Crystal  Symmetry  Case  Functional  Ionization potential (IP) [eV]
Mn3Se2S  P-3m1, #164  (10-13) surface plane, from the bulk band edges  ML-HSE  5.28